Machine-learning estimates, not calculations

beta-Ga2O3 (space group C2/m), substitutional Ge on the Ga site immediately neighbouring B at a site normally held by Ga by ML-predicted HSE06 → equilibrium binding energy at the host's own trapped hole's level -0.22 eV
Cu2O (space group Pn-3m), K interstitial directly beside Mg at a site normally held by Cu by surrogate HSE06 → neutral-state association energy -0.81 eV
wurtzite GaN, Zr replacing a Ga atom next to an extra, interstitial Be atom by ML-predicted HSE06 (remark: shallow levels aren't counted) → E(+3/+1) − E_VBM 2.81 eV
zinc-blende GaAs, Zn_Ga substitutional defect directly beside the N interstitial by ML-HSE06 → binding energy of the complex formed via Zn_Ga(-1) + N_i(+1) → Zn_Ga–N_i(0) 0.65 eV
polar orthorhombic HfO2, As_O–V_O complex with charge +1 by ML-predicted r2SCAN → migration barrier 2.04 eV
HfZrO4 (space group Pc), nearest-neighbour pair of W substituting for Hf and a single Ti atom replacing Zr, an ordered alloy by ML-HSE06 → neutral complex dissociation energy 0.13 eV
fluorite CeO2, Y_Ce substitutional defect directly beside a single Cr interstitial by ML-HSE06 → binding energy in the neutral charge state 3.08 eV
litharge-type SnO, Co interstitial [+2] by surrogate r2SCAN → long-range migration barrier 0.64 eV
silicon, single Si vacancy and an extra Cu atom between lattice sites on neighbouring sites by estimated HSE06 → neutral complex dissociation energy 2.01 eV
monoclinic ZrO2, Ba_Zr substitutional defect paired with the In-on-Zr substitution at nearest-neighbour distance by surrogate HSE06 → E_B (neutral) 1.06 eV
zinc-blende GaP, Ti occupying one Ga site paired with the S_P substitutional defect at nearest-neighbour distance by surrogate HSE06 → equilibrium binding energy at the conduction band's bottom 0.89 eV
GeO2 (space group P3121), interstitial B atom in the +3 charge state, α-quartz by estimated r2SCAN → migration barrier 0.82 eV
4H-SiC, P_Si-Cl_i pair by ML-HSE06 (remark: shallow levels aren't counted) → transition level for +2/0 relative to the VBM 1.9 eV
germanium, Bi occupying one Ge site adjacent to the Cu-on-Ge substitution by estimated HSE06 → binding energy when E_F lies at mid-gap 0.77 eV
w-AlN, nearest-neighbor pair of Zr on the Al site and a Sc_Al substitution by estimated HSE06 (remark: shallow levels aren't counted) → transition level above valence band (0/-1) 5.01 eV
α-quartz SiO2, zirconium substituting for silicon beside gallium at an oxygen site by ML-estimated HSE06 (remark: shallow levels aren't counted) → E(+3/+2) − E_VBM 1.81 eV